Surrogate-model predictions for real and hypothetical materials (not first-principles results)

At the ML-r2SCAN+rVV10 level, the hexagonal AuSn(10-10)/rhombohedral La2GeI2(0001) interface (remark: this method failed a lab check) shows a work of separation of 0.30 J/m². According to ML-r2SCAN+rVV10, the monoclinic SrGa4O7(001)/C15 YNi2(100) interface (remark: this method failed a lab check) has a work of separation of 3.11 J/m². At the ML-r2SCAN+rVV10 level, the tetragonal Cs2HgO2(101)/tetragonal GeO2(110) interface (remark: this method failed a lab check) shows a work of separation of 0.39 J/m². At the ML-r2SCAN+rVV10 level, the orthorhombic Ta3N5(001)/hexagonal PrBr3(10-10) interface (remark: this method failed a lab check) shows a work of separation of 0.35 J/m². According to ML-r2SCAN+rVV10, the cubic PbSe(111)/cubic TiC(100) interface (remark: this method failed a lab check) has a work of separation of 0.49 J/m². At the ML-r2SCAN+rVV10 level, P-3m1 CaI2(0001) on P63/mmc SrCuAs(0001), fit 2 (remark: this method failed a lab check) shows a work of separation of 0.39 J/m². According to ML-r2SCAN+rVV10, the monoclinic Cu2SnS3(010)/cubic SrPd2(100) interface, lattice match 3 (remark: this method failed a lab check) has a work of separation of 1.89 J/m². According to ML-r2SCAN+rVV10, the cubic ZnS(100)/tetragonal Sr3SiO5(110) interface (remark: this method failed a lab check) has a work of separation of 1.23 J/m². At the ML-r2SCAN+rVV10 level, the hexagonal WN(0001)/orthorhombic RuB2(110) interface (remark: this method failed a lab check) shows a work of separation of 5.52 J/m². According to ML-r2SCAN+rVV10, the cubic ZnGa2O4(100)/rhombohedral LaAlO3(01-12) interface, lattice match 3 (remark: this method failed a lab check) has a work of separation of 2.95 J/m². According to ML-r2SCAN+rVV10, Pm-3m TbMg(110) on Pm-3m VRh3(100) (remark: this method failed a lab check) has a work of separation of 4.07 J/m². At the ML-r2SCAN+rVV10 level, the cubic Fe3O4(111)/X1-La2SiO5(100) interface (remark: this method failed a lab check) shows a work of separation of 1.46 J/m². At the ML-r2SCAN+rVV10 level, the tetragonal AgAlSe2(101)/trigonal HfSe2(0001) interface (remark: this method failed a lab check) shows a work of separation of 0.21 J/m². At the ML-r2SCAN+rVV10 level, the bcc Na(110)/cubic ScPt3(110) interface (remark: this method failed a lab check) shows a work of separation of 2.07 J/m². According to ML-r2SCAN+rVV10, Cmcm CaTi2O4(001) on Fm-3m PbS(100) (remark: this method failed a lab check) has a work of separation of 1.30 J/m². At the ML-r2SCAN+rVV10 level, P42/mnm Ti2N(210) on R32 Ni3Se2(10-11) (remark: this method failed a lab check) shows a work of separation of 3.00 J/m².